These notes report only estimates from a machine-learned model of what the named methods would give, not calculations or measurements. Some random noise has been added.

Based on estimated DFT-r2SCAN, the bulk-to-interface transfer energy (dopant energy at the best interface site minus that in the semiconductor) for Zr at an interstitial site at the buried interface of WGe2 (MoSi2 type)-covered Si(001) (remark: an idealized interface) is estimated at about -2.62 eV.
Property: segregation energy (final minus initial energy as the dopant leaves the semiconductor interior for the best interface site); system: an extra Au atom between lattice sites at the Pd2B/Si(001) interface (remark: an idealized interface); estimated DFT-r2SCAN value: -2.13 eV.
[estimated DFT-HSE06] The binding energy for neutral defects (positive if bound) for interstitial O complexed with interstitial Mn in diamond cubic silicon is about 0.36 eV.
Note on the Se–H complex (Se_Ge–H_i) in α-Ge: Eb for neutral defects (isolated defects minus complex) with estimated DFT-HSE06 is about 1.3 eV.
